Task: estimate the ML-r²SCAN shifted to the HSE06 gap+SOC result for rhombohedral RbTlGa2Br8 in R-3, No. 148.
Answer: refractive index at long wavelengths 1.86